Within ML-r2SCAN+rVV10, amorphous Zn53In28Si19 oxide (remark: a learned potential made the glass) is found to have a formation energy E_f of -1.96 eV atom⁻¹. non-crystalline ZnO-SnO2-ZrO2 (31 mol% SnO2 and 13 mol% ZrO2, balance ZnO) was studied in ML-r2SCAN+rVV10 (remark: a learned potential made the glass), where its formation energy E_f equals -1.96 eV atom⁻¹.